Machine-learning estimates, not calculations

* crystalline InGaZnO4, with Ga and Zn ordered in rows, complex of Sr on the Ga sublattice and Lu on the In sublattice at nearest-neighbour separation: surrogate HSE06 binding energy for E_F pinned at mid-gap 0.04 eV
* α-quartz SiO2, Cd on the Si sublattice as a nearest neighbour of Ga occupying one Si site: ML-estimated HSE06 binding energy (positive if they attract) (Cd_Si(0) + Ga_Si(0) → Cd_Si–Ga_Si(0)) 1.29 eV
* 4H-SiC [P63mc], B substituting for C next to In substituting for C: estimated HSE06 fixed-charge binding energy for B_C(-1) + In_C(0) → B_C–In_C(-1) 0.54 eV
* zinc-blende GaAs, Ni_Ga-Y_Ga complex: ML-predicted HSE06 energy released by the reaction Ni_Ga(-1) + Y_Ga(0) → Ni_Ga–Y_Ga(-1) 0.03 eV
* alpha-Al2O3 [R-3c], S_O substitutional defect in the first coordination shell of the Li_i defect: ML-HSE06 binding energy (positive if they attract) (S_O(+2) + Li_i(+1) → S_O–Li_i(+3)) -0.4 eV
* HfZrO4 [Pc], Li on Zr's site next to Sc on Zr's site, an ordered alloy: estimated HSE06 binding energy when E_F lies at the host's own trapped hole's level 0.9 eV
* wurtzite GaN, Si on the Ga site paired with a C atom at an interstitial site: estimated HSE06 binding energy for all-neutral constituents 1.28 eV
* polar orthorhombic HfO2, Sr substituting for Hf beside a Fe atom occupying a Hf site: ML-HSE06 (remark: shallow levels aren't counted) thermodynamic -2/-3 level above the valence band 1.87 eV
* β-Ga2O3, Al_Ga-Na_Ga complex: ML-predicted HSE06 binding energy (positive if they attract) (between neutral defects) 0.1 eV
* rutile GeO2, S substituting O and migrating via a O vacancy carrying total charge 0: ML-r2SCAN migration barrier 3.68 eV
* rutile SnO2, substitutional Si on the Sn sublattice beside substitutional Ge on the Sn sublattice: surrogate HSE06 binding energy (positive if they attract) (Ge_Sn(0) + Si_Sn(0) → Ge_Sn–Si_Sn(0)) 0.06 eV
* rhombohedral LaAlO3, Mg substituting for Al with Lu on the Al sublattice as its nearest neighbour: estimated HSE06 binding energy (positive if they attract) (between neutral defects) 0.27 eV
* ceria (CeO2) [Fm-3m], complex of an Al_Ce substitution and a Nb atom occupying a Ce site: surrogate HSE06 (remark: shallow levels aren't counted) location of ε(-1/-2) above the valence band edge 3.44 eV
* bulk 2H-MoS2, nearest-neighbor pair of a Cu atom at an interstitial site and Ti on the Mo site: estimated HSE06 stabilization energy of the pair in Ti_Mo(-2) + Cu_i(+1) → Ti_Mo–Cu_i(-1) 1.11 eV
* YOF [R-3m], Ta migration by the interstitial mechanism, rhombohedral, charge +3: ML-r2SCAN long-range migration barrier 1.96 eV
* rock-salt MgO, Lu interstitial, q = +3: ML-r2SCAN long-range migration barrier 3.38 eV
* β-Si3N4, Ga in place of one Si atom next to a Fe interstitial: ML-estimated HSE06 energy lowering upon pairing, Ga_Si(-1) + Fe_i(0) → Ga_Si–Fe_i(-1) 0.19 eV
* diamond cubic Si [Fd-3m], Ag on the Si site paired with a Ni_i interstitial: surrogate HSE06 stabilization energy of the pair in Ag_Si(0) + Ni_i(0) → Ag_Si–Ni_i(0) 0.8 eV
* BN [P63/mmc], Cl_N bound to a nearest-neighbour N vacancy in the +3 charge state, hexagonal: ML-predicted HSE06 migration barrier 5.66 eV
* m-ZrO2, complex of As at a Zr site and interstitial Na: estimated HSE06 binding energy (positive if they attract) (As_Zr(-3) + Na_i(+1) → As_Zr–Na_i(-2)) 1.26 eV